{"compound": "LiCuIn₂Te₄", "space_group": "I4̄2m", "method": "ML-DFT-r2SCAN", "ε_elec from r2SCAN": 8.9}
{"compound": "CsRbNbAgO₄", "space_group": "Pmma", "method": "ML-DFT-HSE06", "clamped-ion dielectric permittivity ε(∞)": 2.93}
{"compound": "Sr₄Ta₂O₉", "space_group": "P3̄m1", "method": "ML-DFT-HSE06", "clamped-ion dielectric permittivity ε(∞)": 3.40}
{"compound": "InIrF₄", "space_group": "C2/c", "method": "ML-r2SCAN+U and PBEsol+U", "clamped-ion dielectric permittivity ε(∞)": 4.36}
{"compound": "TlTaBr₆", "space_group": "C2/c", "method": "ML-r2SCAN and r2SCAN+rVV10", "clamped-ion dielectric permittivity ε(∞)": 4.93}
{"compound": "MgCdZn₂O₄", "space_group": "Pm", "method": "ML-r2SCANh", "clamped-ion dielectric permittivity ε(∞)": 3.78}
{"compound": "Zr6CrCd4Te2Br18", "space_group": "C2/c", "method": "ML-DFT-r2SCAN", "ε_elec from r2SCAN": 5.27}
{"compound": "RbNbB₂O₆", "space_group": "Pmn2₁", "method": "ML-r2SCANh", "clamped-ion dielectric permittivity ε(∞)": 3.00}